Machine-learning estimates, not calculations

| formula | system | functional | remark | +1/0 ionization level above the VBM [eV] |
|---|---|---|---|---|
| silicon | cobalt interstitial paired with a sodium atom at an interstitial site | ML-predicted HSE06 | shallow levels aren't counted | 1.02 |